Machine-learning estimates, not calculations

| Compound | Space group | System | Method | Result |
|---|---|---|---|---|
| cubic Y2O3 | Ia-3 | Sc on the Y site beside La replacing an Y atom | estimated HSE06 | binding energy (positive if they attract) (La_Y(-1) + Sc_Y(-1) → La_Y–Sc_Y(-2)) 0.08 eV |
| rutile TiO2 | - | interstitially diffusing F, q = +1 | ML-predicted r2SCAN | migration barrier 1.53 eV |
| zinc-blende ZnTe | - | Si_Zn with a neighbouring V_Zn in the 0 charge state | surrogate r2SCAN | migration barrier 1.8 eV |
| InGaZnO4 | P2/m | Al occupying one Ga site paired with an interstitial N atom at nearest-neighbour distance, an ordered alloy | ML-HSE06 | binding energy (attraction positive) for Al_Ga(0) + N_i(0) → Al_Ga–N_i(0) 0.15 eV |
| wurtzite GaN | P63mc | complex of F substituting for N and a missing N atom | estimated HSE06 | neutral complex dissociation energy 0.84 eV |
| 4H-SiC | - | nearest-neighbor pair of an extra, interstitial oxygen atom and barium on the silicon site | ML-estimated HSE06 | binding energy (Fermi level at the conduction band's bottom) -0.35 eV |
| α-quartz SiO2 | - | nearest-neighbor pair of substitutional Si on the O sublattice and Nb replacing a Si atom | ML-HSE06 | complex binding energy for total charge 0 2.42 eV |
| wurtzite AlN | - | Hf on Al's site next to Se on N's site | estimated HSE06 | complex binding energy for total charge +1 0.42 eV |